{"formula": "Zn3SePo2", "sg": "Fdd2, orthorhombic", "case": "Se self-interstitial (Se_i), at the chemical potential limit most favorable to the defect", "xc": "ML-r2SCAN+rVV10 with HSE06 band edges", "remark": "further charges may be stable", "formation energy with Fermi level at valence band top (charge 0) [eV]": 2.2}
{"formula": "SrCa2O3", "sg": "P-3m1, trigonal", "case": "La atom occupying a Ca lattice site (La_Ca), at the chemical potential limit most favorable to the defect", "xc": "ML-r2SCAN with HSE06 band edges", "remark": "further charges may be stable", "formation energy with Fermi level at valence band top (charge 0) [eV]": 1.1}